We used a machine-learned model to estimate what the named method would give for every value below; these are not calculations or measurements. Some random noise has been added.

The estimated r2SCAN data give the relaxed separation work for Pd(111) on SiO2(101) (α-cristobalite structure) with an amount of Zr equivalent to 3/4 ML between them (remark: not checked against measurements) as 1.0 J/m².
System: an extra O atom between lattice sites and Nb at an interstitial site side by side in silicon; functional: estimated HSE06; pair binding strength (energy by which the neutral pair lies below its separate neutral constituents): about 0.56 eV.
The estimated HSE06 result for the sequential binding energy (energy with which the preformed neutral cluster holds one further neutral interstitial) of the complex formed when an interstitial Ni atom joins a single InV defect in germanium is 2.64 eV.
Within the estimated r2SCAN approximation, the separation energy per unit area (after relaxation, impurity kept on the side that minimizes the energy) for the TiN(001)/Zr-ended aluminium diboride-type ZrB2(0001) boundary decorated with Mg at a dose of 1.2e15 cm^-2 (remark: not checked against measurements) takes the value about 0.93 J/m2.
The estimated r2SCAN functional places the segregation energy (minimum dopant energy over interface sites minus its energy within the semiconductor) for interstitial N located at the Si(001)/YGe (CrB type) boundary (remark: an idealized interface) at about -2.96 eV.
The estimated HSE06 functional places the total vacancy-dopant binding energy for a vacancy whose nearest neighbours include one Sb and one Mg in silicon (remark: all defects neutral) at 4.2 eV.
Note on Sr on Si(001) with S at an interstitial site at the interface (remark: an idealized interface): solute segregation energy (energy with the dopant at its preferred interface site less that with it in the semiconductor) with estimated r2SCAN is about -6.22 eV.
In the estimated HSE06 description of interstitial Ni and the V_Ge defect side by side in SiGe, the binding energy (neutral pair relative to its separate neutral parts, positive if bound) is 3.24 eV.
Method: estimated HSE06; property: pair stabilization energy (energy saved by combining two neutral defects into a neutral complex); structure: an interstitial Ti atom adjacent to an extra F atom between lattice sites in Ge (Fd-3m); value: 1.34 eV.
Next is an interface between Zr and Ge(111) containing interstitial Mn (remark: an idealized interface), where estimated r2SCAN puts the interfacial segregation energy (energy at the preferred interface site, taking the semiconductor interior as zero) at -2.64 eV.
In the case of one Ta atom in an interstitial position paired with O occupying one As site at nearest-neighbour distance in zinc-blende BAs, the pair dissociation energy (energy needed to split the neutral pair into isolated neutral defects) from estimated HSE06 is 3.45 eV.
[estimated HSE06] The neutral-pair binding energy for the Pt_Cd substitutional defect and the V_Cd defect on neighbouring sites in zinc-blende CdTe is 0.85 eV.
Checked the estimated r2SCAN interfacial work of separation for the Tl(0001)/MoSi2(101) (molybdenum disilicide structure) interface with 10.6 atoms of F per square nanometre (remark: not checked against measurements) and got 0.41 J/m².
In the estimated HSE06 description of the Cd_Hf substitutional defect and a single H atom replacing O on neighbouring sites in HfO2 (P21/c), the neutral-pair binding energy (positive when the pair is more stable than its separate neutral parts) is 1.98 eV.
In this work, the relaxed work of separation (cost per unit area of detaching the film, with the impurity on the more favourable face) for Ir(001) bonded to pseudobrookite-type Ta3N5(011) with S impurities at 1.2e15 cm⁻² in between (remark: this method failed its lab check) at the estimated r2SCAN+rVV10 level is 0.58 J/m2.
The interfacial work of separation obtained with estimated r2SCAN+rVV10 for the Ga(010)/FeSi-type CoSi(001) boundary decorated with 1.38 ML of F (remark: this method has passed no lab check, and failed one on pairs that react) is 1.41 J/m2.
The neutral-pair binding energy that estimated HSE06 assigns to Ga at a site normally held by Al adjacent to interstitial Cu in α-Al2O3 is 1.0 eV.
In this work, the pair binding energy (energy of the isolated neutral defects minus that of the neutral pair) for an extra H atom between lattice sites next to the Zn_i defect in tetragonal SrTiO3 at the estimated HSE06 level is 1.1 eV.
